At the ML-HSE level, orthorhombic ScSeBr (No. 59) shows an estimated band gap of 2.36 eV.